Ba4Zr3TiO12 (I4mm), Ba migration by the vacancy mechanism, charge: 2, path: the easiest by ML-HSE06 on a learned potential's paths -> migration barrier 4.04 eV
W₅Si₃/GaN(0001̄) by ML-r²SCAN -> γ_int 1.86 J/m^2